Ta7SnO in P2/m, no. 10, (001) surface plane
functional: ML-r2SCAN
surface energy γ: 0.99 J m⁻²

Co2MnSi(111) on Cu2CdSnTe4(101)
functional: ML-r2SCAN+rVV10 with HSE06 band edges
remark: this method failed a lab check
ΦBn: 0.15 eV

ScAl3Sb4S4O24 in Pm, no. 6
functional: ML-r2SCAN+D4
formation energy: -2.01 eV per atom

KNbO3/PbSn0.5Ti0.5O3 on KTaO3(001)
functional: an ML model of a dielectric-dependent hybrid with spin–orbit coupling
remark: this method failed a lab check
valence band offset ΔEv (positive if lower in PbSn0.5Ti0.5O3): -0.75 eV